ML-PBEsol gives Pd4PtSn10 (space group R-3m) an estimated VBM–CBM gap of 0.0 eV.
ML-r2SCAN gives Ta15OsC16 (space group Pm) a bulk modulus B0 of 336 GPa.
ML-r2SCAN predicts that the (001) surface of BaCdAsF (space group P4/nmm) has an ionization potential of 3.4 eV.
ML-r2SCAN+rVV10 predicts that amorphous Sc87Ge13 oxynitride with 50% N (remark: a learned potential made the glass) has an energy of formation from the elements of -2.5 eV per atom.